{"compound": "YZn/CdS (0001̄) Schottky contact", "method": "ML-r²SCAN", "interface energy [J/m²]": -2.31}